# Surrogate-model predictions for known or invented materials (not calculations)

Calculations on Hf3Si [P42/n] with ML-PBEsol yield a modulus of rigidity (G) of 68 GPa. With ML-HSE06 + spin-orbit coupling, we obtain for the In$_{0.9375}$Ga$_{0.0625}$P$_{0.5}$Sb$_{0.5}$/In$_{0.25}$Ga$_{0.75}$As$_{0.1875}$Sb$_{0.8125}$ heterojunction, strained to GaSb (110) (remark: this method failed a lab check) a conduction band offset ΔE$_{c}$ (positive if lower in In$_{0.9375}$Ga$_{0.0625}$P$_{0.5}$Sb$_{0.5}$) of 0.09 eV.